Estimates from a network trained on simulations for real and hypothetical materials.

Formula & Space group & Functional & Wavelength (dip in reflectance) [nm] \\
\hline
Hf$_2$TiNbC$_4$ & P2/m, No. 10 & ML-DFT-r2SCAN & 662 \\